CuInGeSe4 (space group I-4), Cl on Se's site by ML-HSE06 (remark: further charges may be stable) → (0/1−) CTL above the VBM 1.33 eV
N4 Si1 Sn1 Zn2 (space group No. 31), Si vacancy by ML-r2SCAN with HSE06 band edges (remark: further charges may be stable) → (0/1−) CTL above the VBM 2.22 eV
Ga7AlAs8 (space group F-43m), Mg on Al's site by ML-HSE06 (remark: further charges may be stable) → (0/1−) CTL above the VBM 0.04 eV
Al1 Au1 Te2 (space group No. 72), Sb incorporated on the Te sublattice by ML-r2SCAN+rVV10 with HSE06 band edges (remark: further charges may be stable) → (0/1−) CTL above the VBM 0.26 eV